Machine-learning estimates, not calculations

[ML-predicted r2SCAN+rVV10] P63mc ZnO(11-20) on I4/mmm BaO2(001): work of separation per unit area = 1.33 J m-2
[ML-predicted r2SCAN+rVV10] V3Sb(110) (Pm-3n) on Ti(10-10) (P6_3/mmc): work of separation per unit area = 5.08 J m-2
[ML-predicted r2SCAN+rVV10] C2/m Nb2Se(001) on I-42m Ag2BaGeS4(001) (remark: this method failed a lab check: work of separation): work of separation per unit area = 0.65 J m-2
[ML-predicted r2SCAN+rVV10] LiPb(01-12) (R-3m) on YPt2(110) (Fd-3m): work of separation per unit area = 2.02 J m-2
[ML-predicted r2SCAN+rVV10] Pm-3m ScPt(110) on P3121 BeF2(10-10) (remark: this method failed a lab check: work of separation): work of separation per unit area = 1.31 J m-2
[ML-predicted r2SCAN+rVV10] ZrS(001) (P4/nmm) on SiO2(110) (I-42d) (remark: this method failed a lab check: work of separation): work of separation per unit area = 1.26 J m-2
[ML-predicted r2SCAN+rVV10] Pm-3m PrB6(111) on P63/mmc Ti3AlC2(0001): work of separation per unit area = 3.7 J m-2
[ML-predicted r2SCAN+rVV10] MgSe2(110) (Pa-3) on GaP(110) (F-43m): work of separation per unit area = 0.74 J m-2
[ML-predicted r2SCAN+rVV10] NbIr3(100) (Pm-3m) on YPt2(110) (Fd-3m): work of separation per unit area = 4.16 J m-2
[ML-predicted r2SCAN+rVV10] Fe3C(010) (Pnma) on MnIr(101) (P4/mmm): work of separation per unit area = 4.35 J m-2
[ML-predicted r2SCAN+rVV10] Ti2Se(010) (Pnnm) on BAs(111)B (F-43m) (remark: this method failed a lab check: work of separation): work of separation per unit area = 2.54 J m-2
[ML-predicted r2SCAN+rVV10] CrO2(110) (P4_2/mnm) on V3B2(100) (P4/mbm): work of separation per unit area = 4.15 J m-2
[ML-predicted r2SCAN+rVV10] Sn(100) on Pt-ended PtCoO2(0001) (delafossite structure) (remark: this method has passed no lab check, and failed one on pairs that react): interface separation energy = 4.09 J m-2
[ML-predicted r2SCAN+rVV10] Si2N2O(110) (Cmc2_1) on NaAlF4(010) (Cmcm): work of separation per unit area = 0.91 J m-2
[ML-predicted r2SCAN+rVV10] Ca2Ga2O5(010) (Ima2) on NaF(100) (Fm-3m): work of separation per unit area = 0.52 J m-2
[ML-predicted r2SCAN+rVV10] TiAlN2(001) (P4/mmm) [rock salt (100)] on Pd3S(110) (Cmcm): work of separation per unit area = 2.58 J m-2